Estimates, from a fitted model

# ML-estimated band gap energy [eV]; ML-estimated enthalpy of formation [eV/atom]; ML-estimated Debye temperature [K]; ML-estimated thermal conductivity [W/(m K)]; ML-estimated average atomic volume [Å³]
lutetium scandate is 5.90, -3.9, 490, 3.3, 12.0
BiOsS is 0.59, -0.17, 310, 6.3, 19.4
La(GaTe2)3 is 0.85, -0.80, 190, 0.78, 31
BiSCl₀.₅₃I₀.₄₇ is 1.68, -0.56, 150, 0.69, 27
Eu2MnPtSe6 is 0.82, -1.2, 190, 1.2, 23
ZrS₁.₄₈Se₀.₅₂ is 1.54, -1.7, 260, 6.0, 23
Zr0.97Hf0.03O2 is 5.32, -3.8, 580, 6.2, 11.4
Ca(TbSe₂)₂ is 2.15, -2.2, 230, 1.6, 27